Estimated by a model fitted to DFT

{"compound": "hexagonal YB2(11-20)/orthorhombic YSi(001) interface", "method": "ML-estimated r²SCAN+rVV10", "ideal work of separation [J m-2]": 2.2}
{"compound": "hexagonal Ta2GaC(0001)/orthorhombic Ru2Si(001) interface", "method": "ML-estimated r²SCAN+rVV10", "ideal work of separation [J m-2]": 5.3}
{"compound": "hexagonal Ti2AlC(0001)/B2 TbZn(100) interface", "method": "ML-estimated r²SCAN+rVV10", "ideal work of separation [J m-2]": 3.4}
{"compound": "Fm-3m Pt(110) on I4/mmm Sr2TiO4(110)", "method": "ML-estimated r²SCAN+rVV10", "remark": "this method failed a lab check: work of separation", "ideal work of separation [J m-2]": 1.5}
{"compound": "CuAu-I-type MnPt(101)/tetragonal Sn(100) interface", "method": "ML-estimated r²SCAN+rVV10", "ideal work of separation [J m-2]": 2.2}
{"compound": "Be(0001) in contact with MgO(110) (rock salt structure)", "method": "ML-estimated r²SCAN+rVV10", "remark": "this method failed a lab check: a work of adhesion's change between two substrates", "ideal work of separation [J m-2]": 1.8}
{"compound": "R-3m Ba3V2O8(01-12) on Pnma Sb2Se3(100)", "method": "ML-estimated r²SCAN+rVV10", "ideal work of separation [J m-2]": 0.4}
{"compound": "monoclinic Sr2Ru3O10(100)/orthorhombic Cr3C2(101) interface", "method": "ML-estimated r²SCAN+rVV10", "ideal work of separation [J m-2]": 3}
{"compound": "Nb(110) in contact with RuSi(110) (caesium chloride structure)", "method": "ML-estimated r²SCAN+rVV10", "remark": "this method has passed no lab check, and failed one on pairs that react", "ideal work of separation [J m-2]": 4.2}
{"compound": "tetragonal NbP(001)/NaCl-type TmN(100) interface", "method": "ML-estimated r²SCAN+rVV10", "remark": "this method failed a lab check: work of separation", "ideal work of separation [J m-2]": 4.6}
{"compound": "Pm-3m YPd3(111) on Im-3m Fe(110)", "method": "ML-estimated r²SCAN+rVV10", "ideal work of separation [J m-2]": 3.4}
{"compound": "MgCu2-type YNi2(100)/cubic ZrC(100) interface", "method": "ML-estimated r²SCAN+rVV10", "ideal work of separation [J m-2]": 2.6}
{"compound": "cubic GeTe(110)/cubic Ge(100) interface", "method": "ML-estimated r²SCAN+rVV10", "ideal work of separation [J m-2]": 1.4}
{"compound": "Ba(110) in contact with Mo-terminated MoB2(0001) (rhombohedral MoB2 structure)", "method": "ML-estimated r²SCAN+rVV10", "remark": "this method has passed no lab check, and failed one on pairs that react", "ideal work of separation [J m-2]": 2}
{"compound": "Ta(110) in contact with Ni2Si(210) (Co2Si structure)", "method": "ML-estimated r²SCAN+rVV10", "remark": "this method has passed no lab check, and failed one on pairs that react", "ideal work of separation [J m-2]": 4.8}
{"compound": "cubic Cu3Au(110)/tetragonal TmOI(001) interface", "method": "ML-estimated r²SCAN+rVV10", "remark": "this method failed a lab check: work of separation", "ideal work of separation [J m-2]": 0.7}
{"compound": "orthorhombic TiSi(001)/Fe2P-type Pd2Si(0001) interface", "method": "ML-estimated r²SCAN+rVV10", "ideal work of separation [J m-2]": 3.1}
{"compound": "Cd(0001) on Sr-ended SrZrO3(101) (orthorhombic perovskite structure)", "method": "ML-estimated r²SCAN+rVV10", "remark": "this method failed a lab check: a work of adhesion's change between two substrates", "ideal work of separation [J m-2]": 0.7}
{"compound": "kesterite-type Cu2ZnSnS4(001)/orthorhombic TlAgTe(100) interface", "method": "ML-estimated r²SCAN+rVV10", "ideal work of separation [J m-2]": 1}
{"compound": "Cu(001) in contact with Li2O(110) (antifluorite structure)", "method": "ML-estimated r²SCAN+rVV10", "remark": "this method failed a lab check: a work of adhesion's change between two substrates", "ideal work of separation [J m-2]": 1.1}
{"compound": "cubic ZrRh3(111)/3C-Ag(111) interface", "method": "ML-estimated r²SCAN+rVV10", "ideal work of separation [J m-2]": 3.3}
{"compound": "Pt3Sn(111) in contact with VSi2(0001) (C40 structure)", "method": "ML-estimated r²SCAN+rVV10", "remark": "this method has passed no lab check, and failed one on pairs that react", "ideal work of separation [J m-2]": 3.7}
{"compound": "rhombohedral Sb2Te3(0001)/trigonal CaMg2N2(0001) interface", "method": "ML-estimated r²SCAN+rVV10", "ideal work of separation [J m-2]": 0.5}
{"compound": "cubic FeNi3(110)/CaFe2O4-type SrY2O4(001) interface", "method": "ML-estimated r²SCAN+rVV10", "remark": "this method failed a lab check: work of separation", "ideal work of separation [J m-2]": 1.7}
{"compound": "R-3m KSmS2(10-14) on Cmcm SnSe(010)", "method": "ML-estimated r²SCAN+rVV10", "ideal work of separation [J m-2]": 0.5}
{"compound": "Pm-3m VTc(110) on Pnma BeAl2O4(010)", "method": "ML-estimated r²SCAN+rVV10", "remark": "this method failed a lab check: work of separation", "ideal work of separation [J m-2]": 1.6}
{"compound": "cubic Nb3Sn(100)/tetragonal WSi2(110) interface", "method": "ML-estimated r²SCAN+rVV10", "ideal work of separation [J m-2]": 3.6}
{"compound": "trigonal Ta2C(0001)/MAX-phase Ti2GaN(0001) interface", "method": "ML-estimated r²SCAN+rVV10", "ideal work of separation [J m-2]": 6.1}
{"compound": "Cmcm Pd3S(001) on Pnma BaCO3(101)", "method": "ML-estimated r²SCAN+rVV10", "remark": "this method failed a lab check: work of separation", "ideal work of separation [J m-2]": 0.6}
{"compound": "cubic LaS(100)/hexagonal Re(0001) interface", "method": "ML-estimated r²SCAN+rVV10", "ideal work of separation [J m-2]": 2.1}
{"compound": "cubic PdCu3(110)/cubic YMg(100) interface", "method": "ML-estimated r²SCAN+rVV10", "ideal work of separation [J m-2]": 3.5}
{"compound": "P6222 NbGe2(10-10) on Fm-3m SrTe(100)", "method": "ML-estimated r²SCAN+rVV10", "remark": "this method failed a lab check: work of separation", "ideal work of separation [J m-2]": 0.9}